# Neural-network predictions for known or invented materials

Calculations on Sc5Sb4Te (I4/m, tetragonal) with ML-r2SCAN+rVV10 yield an estimated E_gap of 0.00 eV.